Estimated by a model fitted to DFT

| Compound | Method | Remark | Result |
|---|---|---|---|
| P63/mmc Co(0001) on Pm-3m TlCl(110) | ML-r2SCAN+rVV10 | this method failed a lab check: work of separation | work of interfacial separation 0.91 J/m2 |
| GaAs(100) [F-43m]/Cu2ZnSnSe4(001) [I-4] | ML-r2SCAN+rVV10 | - | work of interfacial separation 2.15 J/m2 |
| Ru(0001) [P6_3/mmc]/ThN(111) [Fm-3m] | ML-r2SCAN+rVV10 | - | work of interfacial separation 4.42 J/m2 |
| Ti(0001) on TiO2(101) (anatase structure) | ML-r2SCAN+rVV10 | this method failed a lab check: a work of adhesion's change between two substrates | work of separation (WoS) 3.26 J/m2 |